β-Al0.75In0.5Ga0.75O3–β-Al1.25Ga0.75O3 heterointerface (substrate: β-In0.5Ga1.5O3(−201))
functional: an ML model of a dielectric-dependent hybrid+SOC
remark: this method failed a lab check
electron barrier from the first layer into the second: 0.57 eV

PbZr0.75Hf0.25O3–BaTiO3 heterointerface (substrate: SrSnO3(001))
functional: an ML model of a dielectric-dependent hybrid+SOC
remark: this method failed a lab check
electron barrier from the first layer into the second: -0.67 eV

β-Al0.5Ga1.5O3–β-Al1.25Ga0.75O3 heterointerface (substrate: β-AlGaO3(001))
functional: an ML model of a dielectric-dependent hybrid+SOC
remark: this method failed a lab check
electron barrier from the first layer into the second: 0.79 eV

CaHfO3/SrTiO3 on NdScO3(001)
functional: an ML model of a dielectric-dependent hybrid+SOC
remark: this method failed a lab check
electron barrier from the first layer into the second: -2.55 eV

Sr0.5Ca0.5HfO3–SrSnO3 heterointerface (substrate: GdScO3(001))
functional: an ML model of a dielectric-dependent hybrid+SOC
remark: this method failed a lab check
electron barrier from the first layer into the second: -2.25 eV

Sr0.5Pb0.5TiO3/Ba0.5Sr0.5Hf0.25Ti0.75O3 on SrTiO3(001)
functional: an ML model of a dielectric-dependent hybrid+SOC
remark: this method failed a lab check
electron barrier from the first layer into the second: -0.06 eV

KTa0.25Nb0.75O3–SrTiO3 heterointerface (substrate: LaScO3(001))
functional: an ML model of a dielectric-dependent hybrid+SOC
remark: this method failed a lab check
electron barrier from the first layer into the second: 0.52 eV

β-Ga2O3/β-Al0.25Ga1.75O3 on β-Al0.75In0.25GaO3(001)
functional: an ML model of a dielectric-dependent hybrid+SOC
remark: this method failed a lab check
electron barrier from the first layer into the second: 0.19 eV